At the ML-r²SCAN on a learned potential's paths level, Ca vacancy hopping in orthorhombic CaSb2Rh (Pmm2, no. 25) (path: the easiest) shows a diffusion energy barrier of 1.57 eV.
At the ML-r²SCAN on a learned potential's paths level, C migration by the interstitial mechanism in Zr(CO3)2 (Pbcn) (charge: 2, path: the easiest) shows a diffusion energy barrier of 0.89 eV.
At the ML-HSE06 on a learned potential's paths level, Mg interstitial migration in monoclinic MgP2 (P2_1/c, no. 14) (path: the easiest) shows a diffusion energy barrier of 0.51 eV.
According to ML-r²SCAN on a learned potential's paths, Mg interstitial migration in tetragonal HfMg2O4 (P4_322, no. 95) (ion charge: 2, path: the easiest) has a diffusion energy barrier of 0.55 eV.